melt-quenched amorphous B43O57 (2.215 g/cm3); ML-r2SCAN+rVV10 (remark: a learned potential made the glass); Young's modulus E: 65 GPa
SrSnAs2(110) surface (space group No. 140); ML-r²SCAN; ionization potential: 2.64 eV
LaRuGa2(010) surface (space group No. 63); ML-r²SCAN; specific surface energy: 0.95 J/m2
HgZnSSe (space group R3m); ML-HSE06+D3; predicted electronic band gap: 1.16 eV
amorphous Co52Hf41Ta7 oxide; ML-r²SCAN (remark: a learned potential made the glass); εs: 17.2
melt-quenched amorphous Ta0.5Si0.5O1.344N0.604; ML-r2SCAN+rVV10 (remark: a learned potential made the glass); density ρ: 5.81 g/cm3
RuS2 (space group Pa-3), (110) surface; ML-r2SCAN+rVV10; specific surface energy: 1.93 J/m2
PdBi2/1L GaSe contact; ML-r2SCAN+rVV10; energy per unit area to separate the interface into unrelaxed slabs: 0.27 J/m2
Ca3Mg8Zr8Ga3Au12 (space group Cm); ML-r²SCAN; Drude plasma frequency: 2.08 eV
Ti2Mo2C3 (space group C2/m), (20-1) surface; ML-r²SCAN; workfunction: 3.91 eV
Cu2CdGeSe2S2 (space group C2), Co on Cu's site; ML-r2SCAN with HSE06 band edges (remark: further charges may be stable); (+/0) thermodynamic transition level above the valence band edge: 0.96 eV
YGe on InAlP2(110); ML-r2SCAN with HSE06 band edges (remark: this method failed a lab check); electron injection barrier: 0.91 eV
Sr2ZrTiO6 (space group P4mm), (001) surface; ML-r2SCAN+rVV10; ionization potential: 4.86 eV
Ba2Pt4Ga3Si (space group No. 115); ML-r²SCAN; formation energy from the elements: -0.85 eV atom⁻¹
B17H14ClN3O4 (space group No. 15); ML-r2SCAN+rVV10; mh*: 12.2 m₀
In2S3(001)/SrTiO3(110); ML-r2SCAN+rVV10 with HSE06 band edges; valence band discontinuity ΔEv (positive if higher in In2S3): 1.05 eV
interface between Ga(010) and Al2SiO5(101); ML-r2SCAN+rVV10 with HSE06 band edges; electron injection barrier: 2.80 eV
VHf on an a-Al2O3 substrate; ML-r²SCAN (remark: a learned potential made the glass); work per unit area to separate the interface without relaxation: 3.79 J/m2
Zn2In2Ga3 (space group No. 65); ML-r²SCAN; predicted electronic band gap: 0.00 eV
melt-quenched amorphous 74.3ZnO·9.3In2O3·16.4PbO; ML-r²SCAN (remark: a learned potential made the glass); εs: 15.1
Ag2PbTe2Cu (space group No. 156); ML-r2SCAN+rVV10; formation energy from the elements: -0.08 eV atom⁻¹
melt-quenched amorphous 69.3TiO2·17Nb2O5·13.7Bi2O3; ML-r2SCAN+rVV10 (remark: a learned potential made the glass); Young's modulus E: 90 GPa
Sr3Ga11 (space group No. 71); ML-r²SCAN; ħω_p (r²SCAN): 4.67 eV
ScHfNiSi2(100) surface (space group No. 12); ML-RPBE; DFT (RPBE) adsorption energy for H*: -0.58 eV